Calculated results with some random noise added

## alpha-quartz germania, vacancy–H defect pair (Va_O–H_i)
approximate HSE06 results
remark: v_O–H_i(+3) may not be converged
pairing energy (Fermi level at the host's own trapped hole's level, energy cost of separating the pair): -1.02 eV

## monoclinic hafnia, C–W defect pair (C_O–W_Hf)
approximate HSE06 results
remark: C_O–W_Hf can rearrange into a lower defect
pairing energy (C_O⁻² + W_Hf⁰ ⇌ (C_O-W_Hf)⁻², energy cost of separating the pair): 0.69 eV

## monoclinic ordered Hf0.5Zr0.5O2 in Pc, W at the Hf position (W_Hf), ordered alloy phase
approximate HSE06 results
transition level ε(+1/0) measured from the VBM: 3.59 eV

## alpha-aluminum oxide, C–N defect pair (C_O–N_O)
approximate HSE06 results
pairing energy (E_F at midgap, energy cost of separating the pair): 0.71 eV

## wurtzite GaN in P63mc, F on N's site next to Ge on Ga's site
approximate HSE06 results
pairing energy (F_N⁺² + Ge_Ga⁺¹ ⇌ (F_N-Ge_Ga)⁺³, energy cost of separating the pair): -1.42 eV

## wurtzite aluminum nitride in P63mc, Ga–Zr defect pair (Ga_Al–Zr_Al)
approximate HSE06 results
pairing energy (E_F at the CBM, energy cost of separating the pair): 0.24 eV

## low quartz (silicon dioxide), Zr–Zr defect pair (Zr_Si–Zr_Si)
approximate HSE06 results
pairing energy (Zr_Si⁰ + Zr_Si⁰ + h⁺ ⇌ (Zr_Si-Zr_Si)⁺¹, energy cost of separating the pair): 0.53 eV

## 4H-silicon carbide, P–O defect pair (P_Si–O_i)
approximate HSE06 results
transition level ε(+1/-1) measured from the VBM: 2.11 eV